Output of a DFT surrogate for real and hypothetical materials

trigonal Y2Ti3C2O4 (space group P-3m1, trigonal) by ML-r2SCAN => estimated E_gap 0.00 eV
tetragonal Zn2SnAs2S (space group I-4m2, tetragonal), temperature: 300 by ML-r2SCAN => directionally averaged lattice thermal conductivity κ_l at 300 K for a monoisotopic composition (Peierls–Boltzmann equation, r2SCAN) 15.7 W/(m·K)